Surrogate-model predictions

formula & method & remark & ideal work of separation [J/m2] \\
\hline
Pnma IrGe(011) on Pmc21 AlInN2(010) [wurtzite (10-10)] & surrogate r²SCAN+rVV10 & this method failed a lab check: work of separation & 2.3 \\